Neural-network predictions for real and hypothetical materials.

When Fr (I41/amd) is calculated with ML-r2SCAN meta-GGA, the E_form is -0.1 eV atom⁻¹.
We ran ML-r2SCAN meta-GGA on Hf2Bi (P6_222) and found that its E_form is -0.1 eV atom⁻¹.
When Mg2BSbO6 (R3) is calculated with ML-r²SCAN+U, the E_form is -2.5 eV atom⁻¹.
When Zn2B2O5 (C2) is calculated with ML-r2SCAN meta-GGA, the E_form is -2.1 eV atom⁻¹.